A fitted model's guesses for possibly hypothetical materials (not calculations).

1. Ge3 O12 Te2 (I-4, No. 82): ML-r2SCAN meta-GGA predicted band gap 2.62 eV